ML-r²SCAN+rVV10 predicts that Se0.81As0.12Ge0.07 glass (remark: a learned potential made the glass) has a formation energy of 0.0 eV/atom.
ML-r²SCAN+rVV10 gives amorphous H35Zn41C24 at 2.169 g/cm³ (remark: a learned potential made the glass) a formation energy of 0.2 eV/atom.
ML-r²SCAN+rVV10 predicts that silicon-hydrogen glass (55 at.% Si and 45 at.% H, 1.760 g/cm3) (remark: a learned potential made the glass) has a formation energy of 0.2 eV/atom.
ML-r²SCAN gives amorphous Al63B24Hf13 (remark: a learned potential made the glass) a formation energy of -0.1 eV/atom.
ML-r²SCAN+rVV10 gives Zr0.81W0.19O2.19 glass (remark: a learned potential made the glass) a formation energy of -3.3 eV/atom.
ML-r²SCAN+rVV10 gives Zn0.4W0.32Al0.28O1.78 glass (remark: a learned potential made the glass) a formation energy of -2.3 eV/atom.
ML-r²SCAN+rVV10 predicts that amorphous Si47Zr31Hf22 oxide (remark: a learned potential made the glass) has a formation energy of -3.3 eV/atom.
ML-r²SCAN predicts that Fe0.7P0.25W0.05 glass (remark: a learned potential made the glass) has a formation energy of -0.1 eV/atom.
ML-r²SCAN predicts that amorphous Fe40Co22B38 (remark: a learned potential made the glass) has a formation energy of 0.0 eV/atom.
ML-r²SCAN+rVV10 predicts that Zr0.57Y0.43O1.78 glass (remark: a learned potential made the glass) has a formation energy of -3.8 eV/atom.
ML-r²SCAN+rVV10 gives amorphous Al86La14 oxynitride with 63% N (remark: a learned potential made the glass) a formation energy of -2.1 eV/atom.
ML-r²SCAN+rVV10 gives amorphous Si75B25 oxynitride with 48% N (remark: a learned potential made the glass) a formation energy of -1.9 eV/atom.